Surrogate-model predictions for possibly hypothetical materials.

[ML-r2SCAN+rVV10] Fm-3m Cu(100) on Pm-3m LaMg(110) (remark: this method failed a lab check): work of separation = 2.54 J/m²
[ML-r2SCAN+rVV10] I41/a SrZnF4(101) on P42/nmc HfO2(001) (remark: this method failed a lab check): work of separation = 1.44 J/m²
[ML-r2SCAN+rVV10] Ba₂PdF₆ (100) (Cmce) grown on Si₃N₄ (101̄0) (P6₃/m) (remark: this method failed a lab check): work of separation = 1.98 J/m²
[ML-r2SCAN+rVV10] Pd₁₃Te₃ (100) (Fd3̄m) grown on Cu₂ZnGeSe₄ (001) (I4̄2m) (remark: this method failed a lab check): work of separation = 1.50 J/m²
[ML-r2SCAN+rVV10] Zr (0001) (P6₃/mmc) grown on Y₂SiO₅ (101̄) (C2/c) (remark: this method failed a lab check): work of separation = 1.69 J/m²
[ML-r2SCAN+rVV10] P4/mmm FePd(001) on P63/mmc Zr(0001), fit 3 (remark: this method failed a lab check): work of separation = 4.49 J/m²
[ML-r2SCAN+rVV10] RbLaSe₂ (0001) (R3̄m) grown on TiN (100) (Fm3̄m), lattice match 2 (remark: this method failed a lab check): work of separation = 0.20 J/m²
[ML-r2SCAN+rVV10] PdSi (011) (Pnma) grown on Mg₂V₂O₇ (001) (P1̄) (remark: this method failed a lab check): work of separation = 1.05 J/m²
[ML-r2SCAN+rVV10] BeTe (110) (F4̄3m) grown on LiBr (110) (Fm3̄m) (remark: this method failed a lab check): work of separation = 0.64 J/m²
[ML-r2SCAN+rVV10] MgCl₂ (0001) (P3̄m1) grown on In₅Cl₉ (101̄1) (R3̄c) (remark: this method failed a lab check): work of separation = 0.13 J/m²
[ML-r2SCAN+rVV10] GaP (110) (F4̄3m) grown on TiS₃ (101̄) (P2₁/m) (remark: this method failed a lab check): work of separation = 0.48 J/m²
[ML-r2SCAN+rVV10] I4/mmm Sr4As2O(001) on Fddd RuAl2(101) (remark: this method failed a lab check): work of separation = 1.33 J/m²
[ML-r2SCAN+rVV10] PdAs₂ (110) (Pa3̄) grown on SnSe (100) (Pnma) (remark: this method failed a lab check): work of separation = 0.64 J/m²
[ML-r2SCAN+rVV10] CdCN₂ (011̄2) (R3̄m) grown on SiO₂ (001) (P4₁2₁2) (remark: this method failed a lab check): work of separation = 1.69 J/m²
[ML-r2SCAN+rVV10] AlInP₂ (100) (P4̄m2) [zincblende (110)] grown on BaTiO₃ (112̄0) (R3m), lattice match 2 (remark: this method failed a lab check): work of separation = 1.62 J/m²
[ML-r2SCAN+rVV10] Pb₂ZrTiO₆ (110) (I4mm) [perovskite (100)] grown on ZnSnAs₂ (100) (I4̄2d) (remark: this method failed a lab check): work of separation = 0.83 J/m²